A fitted model's guesses for materials that may not exist:

ML-DFT (r2SCAN) run on Zr6OTa(01-12) surface (space group R-3, #148) finished: work function = 3.4 eV
ML-DFT (r2SCAN) run on non-crystalline C0.48B0.47Zr0.05 (remark: a learned potential made the glass; the modulus is about 15% above a fully relaxed glass's) finished: Young's modulus = 215 GPa
ML-r2SCAN+rVV10 run on amorphous Sb14Se65Te21 (remark: a learned potential made the glass) finished: Young's modulus = 17 GPa
ML-DFT (r2SCAN) run on Ba3Cu2S5 (space group P-4m2) finished: predicted band gap = 0.0 eV
ML-DFT (r2SCAN) run on V9Sn4C4Se4(0001) surface (space group R-3m, #166) finished: surface energy = 0.1 J/m²
ML-DFT (r2SCAN) run on SmAs5O14 (space group P-1, #2) finished: shear modulus = 54 GPa
ML-r2SCAN+rVV10 run on 2L-CrP2S7 (remark: this method failed a lab check) finished: work of separation = 0.22 J/m²
ML-r2SCAN+rVV10 run on non-crystalline Ca0.49Si0.28Al0.23O1.4 (remark: a learned potential made the glass) finished: Young's modulus = 80 GPa
ML-r2SCAN+rVV10 with HSE06 band edges run on HfC(100)/CuAlTe2(110) Schottky contact (remark: this method failed a lab check) finished: electron barrier = 1.6 eV
ML-r2SCAN+rVV10 run on P2/c MgWO4(110) on I41/amd TiO2(112) (remark: this method failed a lab check) finished: work of separation = 1.2 J/m²
ML-PBEsol+SOC run on Ba12TcPd2Pt3 (space group Cmmm, #65) finished: resistivity at 300 K = 80 μΩ cm
ML-r2SCAN on a learned potential's paths run on Bi2O2Se (bismuth oxyselenide) (space group Pnnm, #58), V_O migration, ion charge: -2, path: the easiest finished: migration barrier = 0.3 eV